Estimated by a model fitted to DFT

[estimated HSE06] In0.5Ga0.5As, with In and Ga in alternate (001) planes (the real alloy is mostly random), 0 state of Sn atom at an interstitial site: hopping barrier for long-range diffusion = 0.6 eV
[ML-predicted r2SCAN] La2O3 (space group P-3m1), Br migration by the interstitial mechanism, hexagonal, charge +1: long-range migration barrier = 1.17 eV
[surrogate r2SCAN] SiC, +1 state of P in interstitial configuration, 4H: activation energy for migration = 1.73 eV
[estimated r2SCAN] BN (space group F-43m), Ru migration by the interstitial mechanism, zinc-blende, charge +2: energy barrier for diffusion (excluding formation) = 2.37 eV
[estimated r2SCAN] ZrSiO4, Cu_i, q = 0, zircon-type: hopping barrier for long-range diffusion = 0.13 eV
[ML-estimated r2SCAN] ZrO2 (space group P21/c), interstitially diffusing Cl in charge state +3, monoclinic: energy barrier for diffusion (excluding formation) = 2.08 eV
[ML-r2SCAN] rhombohedral LiTaO3, Au on interstitial sites in the +1 charge state: energy barrier for diffusion (excluding formation) = 1.17 eV
[ML-predicted HSE06] bixbyite Y2O3, B_int, q = +3: migration enthalpy = 2.07 eV